Machine-learning estimates, not calculations

ML-estimated r2SCAN+rVV10 run on Pt3Sn(111) on Si-ended W5Si3(110) (W5Si3 structure) (remark: this method has passed no lab check, and failed one on pairs that react) finished: work of separation = 2.91 J m-2
ML-estimated r2SCAN+rVV10 run on cubic PtSn2 (110)/perovskite PrScO3 (001) stack (remark: this method failed a lab check: work of separation) finished: work of separation = 0.97 J m-2
ML-estimated r2SCAN+rVV10 run on hexagonal NbSi2 (10-10)/C15 YNi2 (100) stack finished: work of separation = 3.92 J m-2
ML-estimated r2SCAN+rVV10 run on hexagonal LaGa2 (10-11)/cubic Si (100) stack (remark: this method failed a lab check: work of separation) finished: work of separation = 1.88 J m-2
ML-estimated r2SCAN+rVV10 run on orthorhombic Nb5B6 (010)/tetragonal NbP (103) stack finished: work of separation = 4.54 J m-2
ML-estimated r2SCAN+rVV10 run on trigonal TiS2 (0001)/hexagonal InN (10-10) stack finished: work of separation = 0.77 J m-2
ML-estimated r2SCAN+rVV10 run on La (001) in contact with TiSi (110) (remark: this method has passed no lab check, and failed one on pairs that react) finished: work of separation = 2.33 J m-2
ML-estimated r2SCAN+rVV10 run on Pm-3m TmAu(110) on Im-3m Cr(110) finished: work of separation = 2.86 J m-2
ML-estimated r2SCAN+rVV10 run on CsCl-type TbZn (110)/1T'-MoTe2 (001) stack finished: work of separation = 1.51 J m-2
ML-estimated r2SCAN+rVV10 run on trigonal Ti3O (0001)/α-Ga (001) stack finished: work of separation = 3.47 J m-2
ML-estimated r2SCAN+rVV10 run on cubic Nb3Ge (100)/orthorhombic SrCO3 (101) stack (remark: this method failed a lab check: work of separation) finished: work of separation = 1.36 J m-2
ML-estimated r2SCAN+rVV10 run on Pm-3m SrHg(111) on Pm-3m TbZn(111) finished: work of separation = 1.88 J m-2
ML-estimated r2SCAN+rVV10 run on A15 Nb3Te (111)/fcc Ag (111) stack finished: work of separation = 2.35 J m-2
ML-estimated r2SCAN+rVV10 run on I4/mcm Ta2B(001) on Pm-3m BaSnO3(110) (remark: this method failed a lab check: work of separation) finished: work of separation = 3.67 J m-2
ML-estimated r2SCAN+rVV10 run on cubic ThN (111)/orthorhombic GeS (100) stack (remark: this method failed a lab check: work of separation) finished: work of separation = 2.29 J m-2
ML-estimated r2SCAN+rVV10 run on orthorhombic NiGe (001)/AlB2-type YSi2 (10-11) stack finished: work of separation = 2.05 J m-2